Surrogate-model predictions

We ran surrogate r2SCAN+rVV10 on cubic SrTl(100) deposited on cubic PdCu3(110) and found that its work of interfacial separation is 2.5 J m⁻².
When Im-3m Li(110) on Fm-3m ZrB12(110) is calculated with surrogate r2SCAN+rVV10, the work of interfacial separation is 3.02 J m⁻².
We ran surrogate r2SCAN+rVV10 on I4/mmm TiAl3(101) on Fm-3m YH2(111) and found that its work of interfacial separation is 1.91 J m⁻².
We ran surrogate r2SCAN+rVV10 on tetragonal YPO4(110) deposited on orthorhombic SiSe2(100) and found that its work of interfacial separation is 0.24 J m⁻².
We ran surrogate r2SCAN+rVV10 on Pnma HfSi(210) on R-3m Bi(01-12) and found that its work of interfacial separation is 1.27 J m⁻².
We ran surrogate r2SCAN+rVV10 on trigonal HfTe2(0001) deposited on hexagonal Ti(10-11) and found that its work of interfacial separation is 1.7 J m⁻².
When orthorhombic LaAsTe(101) deposited on orthorhombic AgCd2GaS4(010) is calculated with surrogate r2SCAN+rVV10, the work of interfacial separation is 0.87 J m⁻².
We ran surrogate r2SCAN+rVV10 on rhombohedral InF3(0001) deposited on hexagonal CdBr2(0001) [4H polytype] and found that its work of interfacial separation is 0.22 J m⁻².
When Li(110) deposited on MgGa2O4(001) is calculated with surrogate r2SCAN+rVV10 (remark: this method failed a lab check: a work of adhesion's change between two substrates), the work of separation (WoS) is 1.49 J m⁻².
When Pm-3m SrTl(110) on R-3m RbDyO2(10-11) is calculated with surrogate r2SCAN+rVV10 (remark: this method failed a lab check: work of separation), the work of interfacial separation is 0.97 J m⁻².
When Cu(001) deposited on ZrSi2(001) is calculated with surrogate r2SCAN+rVV10 (remark: this method has passed no lab check, and failed one on pairs that react), the work of separation (WoS) is 2.98 J m⁻².
When P42/mnm CoGa3(001) on Pm-3m TbZn(111) is calculated with surrogate r2SCAN+rVV10, the work of interfacial separation is 2.95 J m⁻².
We ran surrogate r2SCAN+rVV10 on Ti(0001) deposited on Mo2N(100) (remark: this method has passed no lab check, and failed one on pairs that react) and found that its work of separation (WoS) is 4.64 J m⁻².
When cubic Mo(110) deposited on cubic Ag2O(110) is calculated with surrogate r2SCAN+rVV10 (remark: this method failed a lab check: work of separation), the work of interfacial separation is 4.48 J m⁻².
When Pm-3m LaPd3(100) on P63/mmc Hf(0001) is calculated with surrogate r2SCAN+rVV10, the work of interfacial separation is 4.62 J m⁻².
When monoclinic Cu2GeSe3(010) deposited on orthorhombic CaSnO3(100) is calculated with surrogate r2SCAN+rVV10, the work of interfacial separation is 1.23 J m⁻².
We ran surrogate r2SCAN+rVV10 on P-31c Ti3O(10-10) on P-31m PbSb2O6(11-20) (remark: this method failed a lab check: work of separation) and found that its work of interfacial separation is 4.68 J m⁻².
We ran surrogate r2SCAN+rVV10 on tetragonal ZnSb2O6(100) deposited on cubic InSb(100) and found that its work of interfacial separation is 0.8 J m⁻².
We ran surrogate r2SCAN+rVV10 on tetragonal SnO2(100) deposited on cubic SrPo(100) and found that its work of interfacial separation is 1.09 J m⁻².
We ran surrogate r2SCAN+rVV10 on I4/mmm In(001) on P21/c MoO2(100) and found that its work of interfacial separation is 0.87 J m⁻².
When P63/mcm Hf5Al3N(10-10) on P-6m2 TaN(10-11) is calculated with surrogate r2SCAN+rVV10, the work of interfacial separation is 3.85 J m⁻².
We ran surrogate r2SCAN+rVV10 on cubic YNi2(110) deposited on rhombohedral ZnTiO3(10-14) (remark: this method failed a lab check: work of separation) and found that its work of interfacial separation is 2.58 J m⁻².
When Cmc21 Si2N2O(100) on I4/mmm KAgO(110) is calculated with surrogate r2SCAN+rVV10, the work of interfacial separation is 0.95 J m⁻².
We ran surrogate r2SCAN+rVV10 on P63/mmc Ti(10-10) on P42/mnm CrO2(110) and found that its work of interfacial separation is 6.08 J m⁻².
We ran surrogate r2SCAN+rVV10 on cubic Li(110) deposited on hexagonal Y5Si3(0001) and found that its work of interfacial separation is 1.49 J m⁻².
When Pd(111) on PdSi(011) (MnP structure) is calculated with surrogate r2SCAN+rVV10 (remark: this method has passed no lab check, and failed one on pairs that react), the work of separation (WoS) is 3.79 J m⁻².
We ran surrogate r2SCAN+rVV10 on Fm-3m Pd(111) on R-3m SmSI(0001) (remark: this method failed a lab check: work of separation) and found that its work of interfacial separation is 0.6 J m⁻².
When hexagonal Zn(0001) deposited on cubic BaO(100) is calculated with surrogate r2SCAN+rVV10 (remark: this method failed a lab check: work of separation), the work of interfacial separation is 0.77 J m⁻².
When Pm-3m YbPd(111) on I4/mmm In(101) is calculated with surrogate r2SCAN+rVV10, the work of interfacial separation is 2.43 J m⁻².
When cubic Fe4N(110) deposited on cubic ZnS(110) is calculated with surrogate r2SCAN+rVV10 (remark: this method failed a lab check: work of separation), the work of interfacial separation is 2.18 J m⁻².
When cubic CuAu3(111) deposited on tetragonal MoO2(101) is calculated with surrogate r2SCAN+rVV10, the work of interfacial separation is 1.82 J m⁻².
When P6/mmm NbB2(10-11) on Fm-3m BaSe(100) is calculated with surrogate r2SCAN+rVV10 (remark: this method failed a lab check: work of separation), the work of interfacial separation is 0.77 J m⁻².